Compound & Space group & System & Theory & Result \\
\hline
H2SO4 (sulfuric acid) & P4 & at 300 K & ML-r2SCAN+U & isotopically pure lattice thermal conductivity 1.85 W/(m K) \\
Sr2Cd2As3 & C2/m & at 300 K & ML-r2SCAN+rVV10 & isotopically pure lattice thermal conductivity 1.90 W/(m K) \\
YGa3(BO3)4 (yttrium gallium borate) & R32 & at 300 K & ML-r²SCAN & isotopically pure lattice thermal conductivity 5.1 W/(m K) \\
Na6CoTe4 & P63mc & at 300 K & ML-r²SCAN & isotopically pure lattice thermal conductivity 0.69 W/(m K) \\
CsScCdTe3 & Cmcm & at 300 K & ML-r2SCAN+rVV10 & isotopically pure lattice thermal conductivity 1.05 W/(m K) \\
BaAg2CrS4 & I-42m & at 300 K & ML-r²SCAN & isotopically pure lattice thermal conductivity 0.65 W/(m K) \\
BaMgZnS3 & Pmn21 & at 300 K & ML-r2SCAN+rVV10 & isotopically pure lattice thermal conductivity 2.27 W/(m K) \\
Sc3Ti2Nb5O15 & Cmc21 & at 300 K & ML-r²SCAN & isotopically pure lattice thermal conductivity 10.5 W/(m K) \\
K4LiHgBr6Cl & Cm & at 300 K & ML-r2SCAN+rVV10 & isotopically pure lattice thermal conductivity 0.35 W/(m K) \\
GeAs2 & P21/c & at 300 K & ML-r2SCAN+rVV10 & isotopically pure lattice thermal conductivity 8.7 W/(m K) \\
Be2SnSiAs4 & I-4 & at 300 K & ML-r²SCAN & isotopically pure lattice thermal conductivity 38 W/(m K) \\
TlIRu2(BO3)4 & C2/m & temperature: 300 & ML-r²SCAN & mean lattice thermal conductivity with one isotope of each element at 300 K by the Boltzmann equation in r2SCAN 4.6 W/(m K) \\
Zn4MnTe4S & I-4 & at 300 K & ML-r2SCAN+rVV10 & isotopically pure lattice thermal conductivity 8.5 W/(m K) \\
BiAlGeO5 & C2/c & at 300 K & ML-r²SCAN & isotopically pure lattice thermal conductivity 5.0 W/(m K) \\
NiTa2O6 & Pnnm & at 300 K & ML-r2SCAN+U & isotopically pure lattice thermal conductivity 8.1 W/(m K) \\
NaPb2LaSe4 & Imma & at 300 K & ML-r2SCAN+rVV10 & isotopically pure lattice thermal conductivity 1.12 W/(m K) \\